compound & symmetry & method & imaginary part of the dielectric constant due to interband transitions at 0.5 eV \\
\hline
intermetallic Zr4RuPd & P4/mmm, tetragonal & ML-r2SCAN & 71 \\
Y2Ru4Ge3Si & P4mm, tetragonal & ML-r2SCAN & 41.7 \\
intermetallic SrPd2GaCu & P4/nmm, tetragonal & ML-r2SCAN & 75 \\
ZnCu6Ag2Pd2 & Cmce & ML-r2SCAN & 83 \\